Estimated by a model fitted to DFT

Crystal & Functional & Remark & Result \\
\hline
interface between Rh(001) and Ta-terminated tungsten carbide-structured TaN(0001) & estimated r2SCAN+rVV10 & this method has passed no lab check, and failed one on pairs that react & interface separation energy 7.01 J/m^2 \\
cubic Al(100)/orthorhombic Nb$_3$B$_4$(101) junction & estimated r2SCAN+rVV10 & - & work of separation per unit area 3.65 J/m^2 \\
cubic Mg$_2$GeO$_4$(111)/orthorhombic SrZnO$_2$(001) junction & estimated r2SCAN+rVV10 & - & work of separation per unit area 2.67 J/m^2 \\
cubic TmTl(111)/cubic ScRh$_3$(111) junction & estimated r2SCAN+rVV10 & - & work of separation per unit area 3.29 J/m^2 \\
cubic RbBr(100)/tetragonal SnO$_2$(100) junction & estimated r2SCAN+rVV10 & - & work of separation per unit area 0.35 J/m^2 \\
orthorhombic ScSi(001)/cubic ThRh$_3$(100) junction & estimated r2SCAN+rVV10 & - & work of separation per unit area 4.93 J/m^2 \\
tetragonal In(001)/cubic SiGe(110) junction & estimated r2SCAN+rVV10 & this method failed a lab check: work of separation & work of separation per unit area 1.58 J/m^2 \\
I4/mmm WSi2(001) on Fm-3m CaO(100) & estimated r2SCAN+rVV10 & this method failed a lab check: work of separation & work of separation per unit area 0.83 J/m^2 \\
hexagonal RhTe(10$\bar{1}$1)/hexagonal Co(0001) junction & estimated r2SCAN+rVV10 & - & work of separation per unit area 2.6 J/m^2 \\
hexagonal Hf$_5$Ge$_3$(0001)/trigonal AgScSe$_2$(0001) junction & estimated r2SCAN+rVV10 & this method failed a lab check: work of separation & work of separation per unit area 2.46 J/m^2 \\
cubic TmTl(111)/orthorhombic Pd$_3$S(001) junction & estimated r2SCAN+rVV10 & - & work of separation per unit area 3.51 J/m^2 \\
hexagonal CoSn(10$\bar{1}$0)/orthorhombic Bi$_2$GeO$_5$(110) junction & estimated r2SCAN+rVV10 & this method failed a lab check: work of separation & work of separation per unit area 1.43 J/m^2 \\